Predictions of a model fitted to DFT for real and hypothetical materials (not first-principles results).

With ML-r2SCAN shifted to the HSE06 gap, we obtain for Ti₇Sr₂O₁₆ [R3̄] a refractive index at 589 nm of 2.45.

With ML-r2SCAN shifted to the HSE06 gap, we obtain for In₃KCs₂F₁₂ [P2₁/m] a refractive index at 589 nm of 1.47.

With ML-r2SCAN+U shifted to the HSE06 gap, we obtain for CaAsCrO5 [P21/c] a refractive index at 589 nm of 1.87.

With ML-r2SCAN+rVV10 shifted to the HSE06 gap, we obtain for C₂₀H₃₆N₄O₄P₂S₄ [P1̄] a refractive index at 589 nm of 1.84.

With ML-r2SCAN+rVV10 shifted to the HSE06 gap, we obtain for Cs3Fr2KAs2 [P3m1] a refractive index at 589 nm of 2.44.

With ML-r2SCAN+U shifted to the HSE06 gap, we obtain for Co₅Cr₂Sr₂O₁₃ [P1̄] a refractive index at 589 nm of 2.60.

Calculations on Bi₄Cu₃La₃ [I4̄3d] with ML-r2SCAN shifted to the HSE06 gap yield a refractive index at 589 nm of 4.62.

Calculations on NaAcN2H2 [Cm] with ML-r2SCAN shifted to the HSE06 gap yield a refractive index at 589 nm of 2.16.

With ML-r2SCAN shifted to the HSE06 gap, we obtain for BaBr₃ [P6₃/m] a refractive index at 589 nm of 2.27.

Calculations on VCrTlCl₆ [P3̄1c] with ML-r2SCAN+U+rVV10 shifted to the HSE06 gap yield a refractive index at 589 nm of 1.96.

With ML-r2SCAN shifted to the HSE06 gap, we obtain for Li₂SiSeS₂ [Cmc2₁] a refractive index at 589 nm of 2.19.

Calculations on HgF₂ [P4₂/mnm] with ML-r2SCAN+rVV10 shifted to the HSE06 gap yield a refractive index at 589 nm of 1.71.